Task: estimate the ML-r2SCAN+rVV10 result for KNaZnTe₂ in Cmc2₁.
Answer: shear modulus of elasticity 13 GPa

Task: estimate the ML-r2SCAN+rVV10 with HSE06 band edges result for P4/nmm PrSF(001) on P63mc AlN(0001)A (remark: 4f levels left out).
Answer: valence band lineup (film measured from the substrate) 0.9 eV

Q: What does ML-DFT (r2SCAN) give for Zr2Pd on InAs(001)?
A: The specific interface energy γi is -0.4 J m⁻².

Q: What does ML-DFT (r2SCAN) give for SrCa₅Mg₂O₈ in Cmmm?
A: The predicted E_gap is 4.3 eV.